Approximate values from a learned model for known or invented materials.

[ML-r²SCAN+rVV10 with HSE06 band edges] SrNiF6 (11-20) (R-3m) contacted by LaCu2 (10-11) (P6/mmm) (remark: this method failed a lab check): electron barrier = 0.44 eV
[ML-r2SCAN] Cs3PdH5 (P4/mbm): electronic permittivity = 3.18
[ML-HSE06] KTlPt(CN)4·3H2O (Cc): predicted band gap = 2.71 eV
[ML-r²SCAN+rVV10] MoW3Te4Se4(11-22) surface (P-6m2): surface energy = 1.05 J/m²
[ML-HSE06 + spin-orbit coupling] AlAs0.1875Sb0.8125/Al0.6875Ga0.3125P0.25Sb0.75 on InP(001) (remark: this method failed a lab check): hole barrier from the first layer into the second = -0.02 eV
[ML-r2SCAN] PtPd10Bi2Hf(10-11) surface (R-3m): adsorption energy of H by r2SCAN = -0.63 eV
[ML-HSE06 + spin-orbit coupling] junction between Hg0.6875Cd0.3125S0.0625Se0.9375 and Hg0.4375Mg0.5625Se on a (001) CdSe0.6875Te0.3125 substrate (remark: this method failed a lab check): electron barrier from the first layer into the second = 0.81 eV
[ML-r2SCAN] Hf4BTe3S (R3m): shear modulus = 42.7 GPa
[ML-r²SCAN+rVV10 with HSE06 band edges] PbO (100) (Pbcm) contacted by ZrTe3 (001) (P2_1/m) (remark: this method failed a lab check): electron barrier = 2.18 eV
[ML-r²SCAN with HSE06 band edges] PdH contact to Si (100), with interfacial Ag (remark: this method failed a lab check): electron barrier = 0.57 eV
[ML-r2SCAN] LaAl3H12 (R-3m), at 300 K: isotopically pure lattice thermal conductivity = 4.0 W/(m K)
[ML-r2SCAN] Al9Ru2 (P2_1/c): plasma energy in r2SCAN = 2.66 eV
[ML-r²SCAN with HSE06 band edges] ZrCr2 contact to c-BN (001) (remark: this method failed a lab check): electron barrier = 3.37 eV
[ML-r2SCAN] MgSc4B4ON2 (R-3m): bulk modulus = 188 GPa
[ML-r²SCAN+rVV10] amorphous Si69B31 oxynitride with 36% N (remark: a learned potential made the glass): density = 2.35 g/cm³
[ML-r2SCAN] ZnBaSb4O12 (Pnma), neutral V_Sb defect, Sb-rich: formation energy = 10.75 eV
[ML-r²SCAN+D3] amorphous S-Si-Sb (18 at.% Si and 5 at.% Sb, balance S) (remark: a learned potential made the glass): formation energy = -0.33 eV/atom
[ML-r2SCAN] W12Po2Se11S11 (P31m): mean lattice thermal conductivity with one isotope of each element at 300 K by the Boltzmann equation in r2SCAN = 27.6 W/(m K)
[ML-r²SCAN+rVV10] Ca2IBr3 (Cm): mean electron effective mass = 0.84 electron masses
[ML-r2SCAN] amorphous SiO2/HfO2 with a mixed-oxide dipole layer (50% Ge, 50% Pm) (remark: a learned potential made the glass; this method failed a lab check; the HfO2 is largely crystalline): threshold shift = -0.292 V
[ML-r²SCAN with HSE06 band edges] CdAl4As4Se (R3m), As vacancy, in the growth that favours it most (remark: further charges may be stable): formation energy with Fermi level in mid gap = 2.81 eV
[ML-r2SCAN] crystalline TaZrC2 on amorphous HfSiO4 (remark: a learned potential made the glass; this method failed a lab check): effective work function = 4.19 eV
[ML-r²SCAN+rVV10] amorphous LuSbSe (atomic ratio Lu:Sb:Se = 20:26:54) (remark: a learned potential made the glass): density = 6.47 g/cm³
[ML-HSE06 + spin-orbit coupling] junction between ZnSe and Zn0.5Cd0.5S on a (001) GaAs substrate (remark: this method failed a lab check): electron barrier from the first layer into the second = -0.39 eV